Surrogate-model predictions

Task: estimate the ML-predicted HSE06 result for the B_Si-N_i pair in 4H-SiC (P63mc) (remark: shallow levels aren't counted).
Answer: position of the +2/+1 level above the VBM 0.27 eV

Q: What does ML-HSE06 give for a complex of Al substituting for Hf and one Ni atom in an interstitial position at nearest-neighbour separation in monoclinic HfO2?
A: The binding energy (positive if they attract) (between neutral defects) is 3.66 eV.